Machine-learning estimates for materials that may not exist (not simulated directly).

compound; symmetry; case; method; remark; result
As4 Cd1 Ga2 Sn1 (103) surface; I4̄2m; from the bulk band edges; ML-r2SCAN+rVV10; -; ionization potential 4.93 eV
C1 O2 Zr2; P2₁/m; -; ML-r2SCAN+rVV10; -; estimated band gap 0.00 eV
Cu5 Y6; Immm; -; ML-r²SCAN; -; plasma frequency 3.26 eV
Al1 Ba2 S4; P1̄; vacancy on the Al sublattice (V_Al), optimal growth conditions for forming the defect; ML-r2SCAN with HSE06 band edges; further charges may be stable; formation energy with Fermi level in mid gap 0.85 eV
TaN(101̄0) [P6̄m2]/trigonal GeO₂(011̄1) junction, lattice match 2; -; -; ML-r2SCAN+rVV10; this method failed a lab check; work of separation 1.46 J/m²
hexagonal mercuric oxide (101̄1) surface; -; from the bulk band edges; ML-r²SCAN; -; ionization potential 6.54 eV
SrNdGaO4; P21/c; -; ML-r²SCAN; -; static dielectric constant 16.1
Fe1 Ge2 Mg2 Sn1; Ibam; -; ML-r²SCAN; -; bulk modulus 63 GPa